Learned estimates of DFT results for possibly hypothetical materials (not simulated directly):

ML-r2SCAN gives trigonal yttrium hafnium zirconium oxide (Y2Hf2ZrO9) in No. 143 (300 K) a lattice heat conductivity of 3.61 W/(m·K).

ML-r2SCAN gives tetragonal scandium gallium platinum oxide (ScGa3Pt4O14) in No. 141 (300 K) a lattice heat conductivity of 9.6 W/(m·K).